Machine-learning estimates, not calculations

diamond cubic Si in Fd-3m, Ge on Si's site next to a vacancy of Si
functional: ML-estimated HSE06
complex binding energy for total charge -2: 0.39 eV

bulk 2H-MoS2, nearest-neighbour pair of a single La atom replacing Mo and As occupying one Mo site
functional: ML-predicted HSE06
binding energy of the complex formed via As_Mo(-1) + La_Mo(-1) → As_Mo–La_Mo(-2): 0.04 eV